Estimates, from a fitted model

Columns: ML-estimated band-gap energy [eV]; ML-estimated Debye temperature [K]; ML-estimated room-temperature thermal conductivity [W/(m K)]; ML-estimated melting point T_m [K]; ML-estimated incompressibility [GPa]
Nb2SiS4: 0.82, 378, 4.5, 1600, 87
Rb3Cu4S4 (rubidium copper sulfide): 1.88, 225, 0.9, 1100, 35.4
Ga8Fe3S15 (gallium iron sulfide): 2.13, 297, 3.4, 1400, 47.1
Cs2AgBi(FBr2)2: 2.46, 147, 0.33, 810, 27.2
NaGa2NiP3H4Se14: 1.88, 194, 1.1, 740, 23.7
Dy0.4Er0.6Al3C3: 1.12, 646, 6.7, 2200, 158
GaV3.76Bi0.24S8 (gallium vanadium bismuth sulfide): 0.28, 373, 2.1, 1600, 104
Sn5F14 (tin fluoride): 4.48, 234, 1.2, 630, 30.6